The material of interest, Al0.16Fe1.84O3, has an ML-estimated forbidden gap of 2.31 eV.